Estimated by a model fitted to DFT

We ran ML-r2SCAN+rVV10 on Nb3Ge(100) [Pm-3n]/MoO2(100) [P42/mnm] and found that its work of separation is 2.63 J/m². We ran ML-r2SCAN+rVV10 on P6/mmm TiB2(0001) on Fm-3m ScB12(110) and found that its work of separation is 6.23 J/m². When SnS2(0001) [P-3m1]/CuSbS2(001) [Pnma] is calculated with ML-r2SCAN+rVV10, the work of separation is 0.37 J/m². We ran ML-r2SCAN+rVV10 on ScB2(0001) [P6/mmm]/La(0001) [P63/mmc] and found that its work of separation is 4.18 J/m². We ran ML-r2SCAN+rVV10 on YSi2(001) [I41/amd]/CaCN2(01-12) [R-3m] (remark: this method failed a lab check: work of separation) and found that its work of separation is 0.62 J/m². We ran ML-r2SCAN+rVV10 on HfRu(100) [Pm-3m]/Er2O2Se(0001) [P-3m1] (remark: this method failed a lab check: work of separation) and found that its work of separation is 2.59 J/m². When NdCd(111) [Pm-3m]/HfN(100) [Fm-3m] is calculated with ML-r2SCAN+rVV10, the work of separation is 1.7 J/m². We ran ML-r2SCAN+rVV10 on Zr(0001)/MoO2(−101) (remark: this method has passed no lab check, and failed one on pairs that react) and found that its work of separation is 3.96 J/m². When MoP(0001) [P-6m2]/MgAu(100) [Pm-3m] is calculated with ML-r2SCAN+rVV10, the work of separation is 3.05 J/m². When Fm-3m PtIn2(111) on Pa-3 CoS2(100) is calculated with ML-r2SCAN+rVV10, the work of separation is 1.01 J/m². When TiSb2(112) [I4/mcm]/SnO2(101) [P42/mnm] is calculated with ML-r2SCAN+rVV10 (remark: this method failed a lab check: work of separation), the work of separation is 2.08 J/m². We ran ML-r2SCAN+rVV10 on MoC(11-20) [P-6m2]/TaNi3(001) [Pmmn] and found that its work of separation is 4.41 J/m². When YB2(11-20) [P6/mmm]/Li2AgSb(110) [F-43m] is calculated with ML-r2SCAN+rVV10 (remark: this method failed a lab check: work of separation), the work of separation is 1.63 J/m². We ran ML-r2SCAN+rVV10 on NdZn(100) [Pm-3m]/SiTe2(01-11) [P-3m1] and found that its work of separation is 2.39 J/m². When Fm-3m Rh2P(111) on Pna21 MgGeN2(100) is calculated with ML-r2SCAN+rVV10 (remark: this method failed a lab check: work of separation), the work of separation is 1.96 J/m². When C2/c SrGa4O7(001) on R-3m Ba2PCl(10-14) is calculated with ML-r2SCAN+rVV10, the work of separation is 0.98 J/m².